Estimates, from a fitted model

# ML-estimated elastic constant C44 [gigapascals]; ML-estimated coefficient of thermal conductivity [W/(m K)]
MoTiV [Im-3m] = 50 23.8
CrHfIr = 93 8.0
Cd3Si7 = 38.1 5.6
Ti1.27Ni0.73 = 49.9 4.03
Cs2TiPb3F12 = 11.9 0.56
Ti3Sn = 38.6 8.5
Bi2SrBa2O6 = 27.6 1.15
EuTi0.77Ta0.23Pd3 = 41.9 7.6